# A fitted model's guesses

Within ML-r2SCAN+rVV10, rhombohedral AgInO2(01-12) covered by hexagonal Zr5Al3C(0001) (remark: this method failed a lab check) is found to have an interface separation energy of 3.3 J/m2.
Within ML-r2SCAN+rVV10, hexagonal WSe2(0001) covered by orthorhombic PbBr2(001) (remark: this method failed a lab check) is found to have an interface separation energy of 0.2 J/m2.